# Estimates from a network trained on simulations for materials that may not exist (not simulated directly)

compound & space group & system & method & remark & result \\
\hline
GaCr6Te8 & P-3m1 & - & ML-r2SCAN+rVV10 & - & incompressibility 49.1 GPa \\
Pb0.5Ca0.5ZrO3/Na0.5K0.5NbO3 heterojunction, (001) orientation, at the in-plane lattice constant of LaInO3 & - & - & an ML model of a dielectric-dependent hybrid + spin-orbit coupling & this method failed a lab check & CBO (second layer relative to the first layer) -2.32 eV \\
Co(0001) on top of LaScO3(001) & - & - & ML-r2SCAN+rVV10 & this method failed a lab check & separation work 1.55 J/m² \\
MgAlBSe4 & P-1 & - & ML-r2SCAN & - & G-modulus 19.4 GPa \\
elemental silicon (Si) & I4_1/amd & dilute-limit La incorporation & ML-r2SCAN & - & solution energy relative to the elemental solute 1.23 eV \\
BiInS3 & R3m & vacant S site (Va_S), in the growth limit that most favours this defect & ML-r2SCAN+rVV10 with HSE06 band edges & further charges may be stable & defect formation enthalpy with the Fermi energy at midgap 0.69 eV \\
Mg2OClF & Cmme & - & ML-r2SCAN & without LO-TO splitting & highest Γ-point phonon frequency 644 cm^-1 \\
Mg10Ga4Ni2Ag5Pd & Pm & - & ML-r2SCAN & - & ωp 5.42 eV \\